Surrogate-model predictions

Aea2 Si2CN4(100) on I4/mmm Sr4P2O(001); ML-predicted r²SCAN+rVV10; interfacial work of separation 1.21 J/m^2